Rough figures, taken from calculations and perturbed at random.

The approximate HSE06 with spin–orbit coupling prediction for the segregation energy ΔE_seg vs. bulk of the phosphorus atom replacing germanium at site 4 (atomic plane 3, 4 Si in the first coordination shell) in sample 2 of the junction between Si0.5Ge0.5 and amorphous Ti0.50(Si,Ge)0.50 is -0.21 eV.
According to approximate r²SCAN+rVV10, the interface separation energy for BaO(100) on top of CsAu(100) equals about 0.36 J/m2.
Based on approximate HSE06, the metastable (3+/2+) charge transition level below the CBM for a complex of phosphorus replacing nitrogen and carbon replacing gallium in wurtzite gallium nitride (P6_3mc) (remark: C_Ga–P_N can rearrange into a lower defect) is estimated at about 2.3 eV.
According to approximate r²SCAN (VASP, relaxed), the n-SBH change for sample 2 of the junction between Si0.5Ge0.5 and amorphous Ti0.33(Si,Ge)0.67 with Se in place of Ge (atomic layer 1, site 3, first coordination shell: 1 Ti, 2 Ge, 1 Si) equals -0.56 eV.
Approximate HSE06 (6+/1+) charge transition level above the VBM for a complex of tantalum replacing tin and nitrogen replacing oxygen in tetragonal rutile tin dioxide (remark: N_O–Ta_Sn(+6) may not be converged; the host may rearrange around N_O–Ta_Sn(+6)): 0.5 eV.
Approximate HSE06 segregation energy relative to bulk germanium for a substitutional C impurity (Ge or Si site) at the Ge-on-Si(001) interface (at a coverage of 1.69 × 10¹⁴ atoms cm⁻²): -0.3 eV.
The segregation energy per defect obtained with approximate r²SCAN (Ansatz, on a learned potential's structure, coarse mesh) for a Σ3(111) grain boundary in Mo with O in hole 1 and S in hole 3 and its roomy atom taken out is about -2.1 eV.
Q: What is the approximate r2SCAN binding energy of the complex (energy released on pairing) for C_B¹⁺ + V_N⁰ → (C_B-V_N)¹⁺ for a complex of a nitrogen monovacancy and carbon replacing boron in h-boron nitride (remark: C_B–v_N can rearrange into a lower defect)? A: 0.7 eV.
As for the carbon–vacancy pair moving on the oxygen sublattice in alumina (R-3c, corundum, charge state -2) (remark: At the highest saddle the closed shell isn't the lowest electronic state), the max. ETS over solute jumps with approximate HSE06 comes out at 3.30 eV.
The predicted n-SBH change for substitutional sulfur on silicon site 3 of atomic plane 1, surrounded by 2 Ti, 2 Ge and 1 Si, in wide sample 3 of an amorphous Ti0.50(Si,Ge)0.50 contact to Si0.5Ge0.5, using approximate HSE06 with spin–orbit coupling, is -0.17 eV.
Here the max. ETS over solute jumps for vanadium migration by the vacancy mechanism in Nb (Im-3m, bcc, on Nb's site, paired with a vacancy of Nb) is given by approximate r2SCAN as about 1.2 eV.
The entry for the interface of In0.25Ga0.75N on GaN(0001) records the approximate r2SCAN conduction band discontinuity ΔEc (positive if higher in In0.25Ga0.75N) as about -0.6 eV.
For the metastable (6+/5+) charge transition level below the CBM for a complex of silicon replacing hafnium and sulfur replacing oxygen in m-hafnium oxide (remark: a level of S_O–Si_Hf may be missing), the approximate HSE06 value is 4.29 eV.
Note on Ni migration by the interstitial mechanism in BeO (P63mc, wurtzite, charge 0): migration barrier in the (0 0 1) plane with approximate r2SCAN is about 0.74 eV.
Note on thallium in iridium at 500 K: free energy of solute segregation to grain boundaries with approximate r2SCAN is -0.9 eV.
